ML-r²SCAN predicts that Fe₂B₄Pd (#143) has an absorptance averaged over the solar spectrum in the opaque limit of 45.3 %.
ML-r²SCAN gives InZr₃Zn₂ (#26) an absorptance averaged over the solar spectrum in the opaque limit of 44.4 %.
ML-r²SCAN predicts that IrZn (#141) has an absorptance averaged over the solar spectrum in the opaque limit of 39.7 %.
ML-r²SCAN predicts that YLaMg₂Au₄ (#166) has an absorptance averaged over the solar spectrum in the opaque limit of 33.4 %.